Calculated results with some random noise added

According to approximate hybrid DFT (HSE06), a Nb–O defect pair (Nb_Hf–O_i) in m-HfO2 has a double acceptor level (−/2−) above Ev of 5.29 eV.